| formula | symmetry | theory | hole mass [m₀] |
|---|---|---|---|
| Rb2HfTiIr2S6 | P21/m | ML-r2SCAN | 1.1 |
| Ru(HF2)F3 | C2/c | ML-r2SCAN+rVV10 | 10 |
| monoclinic Hf₆H₂KN₃O₇ | P2₁/m, No. 11 | ML-r2SCAN+rVV10 | 3.1 |
| cubic TaK₂SbO₆ | Fm3̄m, No. 225 | ML-r2SCAN | 2.2 |
| triclinic C₉H₁₀Cl₂N₂ | P1̄, No. 2 | ML-r2SCAN+rVV10 | 7 |
| monoclinic ordered Ba₀.₂₅Sr₀.₂₅Ca₀.₅Te | P2/m, No. 10 | ML-r2SCAN+rVV10 | 0.7 |
| monoclinic Ta₃NdAc₄O₁₅ | P2₁/m, No. 11 | ML-r2SCAN+rVV10 | 4 |
| Rb2ZrBr5F | I4mm | ML-r2SCAN+rVV10 | 1.3 |
| Hf(BH4)2F2 | P-3m1 | ML-r2SCAN+rVV10 | 1.2 |
| monoclinic C₂H₃AgN₄ | C2/c, No. 15 | ML-r2SCAN+rVV10 | 2.8 |
| orthorhombic SnSrK₂Cl₆ | I222, No. 23 | ML-r2SCAN+rVV10 | 1.7 |
| triclinic Ga₂MgPO₆ | P1̄, No. 2 | ML-r2SCAN+U | 5 |
| SnH37C30ClO8 | P-1 | ML-r2SCAN+rVV10 | 14 |
| triclinic SiS₃ | P1̄, No. 2 | ML-r2SCAN+rVV10 | 2.2 |
| triclinic ordered Hg₀.₂Zn₀.₈Te₀.₆Se₀.₄ | P1, No. 1 | ML-r2SCAN+rVV10 | 0.5 |
| tetragonal Ba₂Cs₃Br₇ | I4/mmm, No. 139 | ML-r2SCAN+rVV10 | 4 |